Estimates for ideal, clean interfaces

surrogate r2SCAN+rVV10 run on Pb(001) on TiSi(110) (FeB type) (remark: this method has passed no lab check, and failed one on pairs that react) finished: ideal work of separation = 1.18 J m-2
surrogate r2SCAN+rVV10 run on LaSb(100)/LaPd3(100) stack finished: ideal work of separation = 2.3 J m-2
surrogate r2SCAN+rVV10 run on Ho2O3(110)/HfSe3(001) stack finished: ideal work of separation = 0.47 J m-2
surrogate r2SCAN+rVV10 run on Pm-3m TbMg(100) on Fm-3m HoS(100) finished: ideal work of separation = 1.94 J m-2
surrogate r2SCAN+rVV10 run on BaZnOS(010)/Ca4P2O(001) stack finished: ideal work of separation = 0.39 J m-2
surrogate r2SCAN+rVV10 run on ZrTe2(0001)/SrTl(100) stack finished: ideal work of separation = 1.43 J m-2
surrogate r2SCAN+rVV10 run on α-W(100)/Cu2GeTe3(101) stack finished: ideal work of separation = 3.26 J m-2
surrogate r2SCAN+rVV10 run on HfRu(110)/NbGa3(112) stack finished: ideal work of separation = 3.66 J m-2
surrogate r2SCAN+rVV10 run on SiTe2(01-11)/Pt2Si(101) stack finished: ideal work of separation = 1.35 J m-2
surrogate r2SCAN+rVV10 run on Pbcn Rh2S3(100) on Pm-3m CsBr(110) finished: ideal work of separation = 0.44 J m-2
surrogate r2SCAN+rVV10 run on Ti(0001)/Ru5Si3(100) stack finished: ideal work of separation = 5.61 J m-2
surrogate r2SCAN+rVV10 run on I4/mmm Hf3Te2(001) on P63/mmc Tc(10-10) finished: ideal work of separation = 1.58 J m-2